- amorphous Hf66La19Zr15 oxynitride with 46% N: ML-r2SCAN+rVV10 (remark: a learned potential made the glass) formation energy -2.77 eV/atom
- Rb3Nb4Cd2SbO16(110) (Imma): ML-r2SCAN+U surface energy 1.02 J/m2
- MgZnO2 (R3m), Mg and Zn on each other's sites, charge: 0: ML-r2SCAN+rVV10 energy to exchange two nearby atoms -0.02 eV
- Ba3LiAlRu2O9 (P4), (100) surface, from the bulk band edges: ML-hybrid DFT (HSE06) ionization potential 4.45 eV
- amorphous Ag55Ga34P11 oxide: ML-DFT (r2SCAN) (remark: a learned potential made the glass) static dielectric constant 13.0
- Cd4Te3Se (Pmm2), Sb_Te center: an ML model of the study of a defect (r2SCAN+rVV10, against HSE06's band edges, with one trapped carrier's self-interaction removed) (remark: further charges may be stable) defect's formation energy in mid-gap, under the growth that favours it 0.76 eV
- Co2Cu3P3Se6 (C2/m), (131) surface: ML-DFT (r2SCAN) ionization potential 5.08 eV
- MoSe2 (P63/mmc), F on Se's site, in the growth that favours it most: ML-r2SCAN+rVV10 with HSE06 band edges (remark: further charges may be stable) formation energy with Fermi level in mid gap 1.47 eV
- Ca2Zn4Ge3Si (P-4m2): ML-DFT (r2SCAN) plasma frequency 5.03 eV
- RbInTe2 (R-3m), (11-23) surface: ML-DFT (r2SCAN) ionization potential 4.45 eV
- BiCuO2 (Immm): ML-DFT (r2SCAN) hole mass 1.62 m_e
- TmYZr2 (R-3m), neutral V_Zr center, at the Zr-rich extreme: ML-DFT (r2SCAN) formation energy 1.75 eV
- ZnGaAsTe (R3m): ML-r2SCANh static dielectric constant 11.7
- Sr2V2CrFe4Au5 (R3m): ML-DFT (r2SCAN) predicted band gap 0.00 eV
- bilayer BaHI: ML-r2SCAN+rVV10 (remark: this method failed a lab check) work of separation 0.271 J/m²
- BiSeO4 (Cc): ML-DFT (r2SCAN) electronic permittivity by r2SCAN 4.40
- PdHfO4 (Imma): ML-r2SCAN+U, with HSE06's ε∞ static dielectric constant 15.2
- ZrS3 monolayer on a Cu(100) electrode: ML-r2SCAN+rVV10 unrelaxed work of separation 2.07 J/m²
- amorphous Hf41Co14B20P25: ML-DFT (r2SCAN) (remark: a learned potential made the glass; the modulus is about 15% above a fully relaxed glass's) Young's modulus 170 GPa
- Fm-3m CaSe(100) on I41/amd ScPO4(110): ML-r2SCAN+rVV10 with HSE06 band edges valence offset (film less substrate) 4.09 eV
- Sn3Zn–amorphous HfO2 interface: ML-DFT (r2SCAN) (remark: a learned potential made the glass) unrelaxed work of separation 0.57 J/m²
- junction between β-(Al0.375Ga0.625)2O3 and β-Al0.5In0.5GaO3, strained to β-AlGaO3 (001): an ML model of a dielectric-dependent hybrid + SOC (remark: this method failed a lab check) electron barrier from the first layer into the second -0.83 eV
- Sr(111) on AlPO4(10−12) (berlinite structure): ML-r2SCAN+rVV10 with HSE06 band edges electron barrier 1.72 eV
- SrGe2As2 (P4_2mc), V_Sr center: ML-r2SCAN+rVV10 with HSE06 band edges (remark: further charges may be stable) transition level above valence band (0/-1) 0.01 eV
- BaZrO3/KTaO3 on PbZrO3(001): an ML model of a dielectric-dependent hybrid + SOC (remark: this method failed a lab check) hole barrier from the first layer into the second -0.40 eV
- Pt3Sn in contact with CdSe(000-1): ML-r2SCAN with HSE06 band edges (remark: this method failed a lab check) electron barrier 0.13 eV
- Fe2O(SO4)(WO3) (P-1): ML-DFT (r2SCAN) formation energy -1.70 eV/atom
- In(101) on PtSi(011) (MnP structure): ML-r2SCAN+rVV10 (remark: this method failed a lab check) work of separation 1.62 J/m²
- La2O3 (P-3m1), H_i center: an ML model of the study of a defect (r2SCAN, against HSE06's band edges) (remark: further charges may be stable) defect's formation energy in mid-gap, under the growth that favours it 1.00 eV
- Hf2AlB6(21-31) (P6/mmm): ML-DFT (r2SCAN) surface energy 2.43 J/m2
- R-3c ZnCO3(10-14) on P3221 SiO2(10-11), fit 4: ML-r2SCAN+rVV10 with HSE06 band edges valence offset (film less substrate) 0.86 eV
- Al9As8N (P1), neutral V_N center, at the N-rich extreme: ML-DFT (r2SCAN) formation energy 4.22 eV